- ScCuS2 (space group P21/m), at 300 K: ML-r²SCAN+rVV10 lattice thermal diffusivity 1.2 mm²/s
- ZnSbO3F (space group P-1, triclinic), at 300 K: ML-r2SCAN lattice thermal diffusivity 1.6 mm²/s
- CdGa2As2S3O4 (space group P-1, triclinic), at 300 K: ML-r²SCAN+rVV10 lattice thermal diffusivity 1.0 mm²/s
- Al3SnO6 (space group R-3, rhombohedral), at 300 K: ML-r2SCAN lattice thermal diffusivity 2.7 mm²/s
- BaCr2(As2O7)2 (space group P-1, triclinic), at 300 K: ML-r²SCAN+U lattice thermal diffusivity 1.6 mm²/s
- CrSO4 (space group P-1), at 300 K: ML-r²SCAN+U lattice thermal diffusivity 1.6 mm²/s
- gamma-lanthanum metaborate, at 300 K: ML-r2SCAN lattice thermal diffusivity 3.2 mm²/s
- lanthanum phosphate (LaPO4) (space group I4_1/acd, tetragonal), at 300 K: ML-r2SCAN lattice thermal diffusivity 4 mm²/s
- CaGaSbO (space group R-3m, rhombohedral), at 300 K: ML-r2SCAN lattice thermal diffusivity 2.1 mm²/s
- Ba6Hf2Zr3Sn3O22 (space group P4_2/mmc, tetragonal), at 300 K: ML-r2SCAN lattice thermal diffusivity 2.4 mm²/s
- AgGa5Se4Te4 (space group P2/m, monoclinic), at 300 K: ML-r2SCAN lattice thermal diffusivity 1.0 mm²/s
- MgZn3(CO3)4 (space group R-3), at 300 K: ML-r2SCAN lattice thermal diffusivity 1.9 mm²/s